Machine-learning estimates, not calculations

Crystal	Space group	System	Method	Remark	Ε(+1/0) referenced to the valence band edge [eV]
3C-SiC	F-43m	Co atom at an interstitial site beside a V_Si vacancy	surrogate HSE06	shallow levels aren't counted	1.17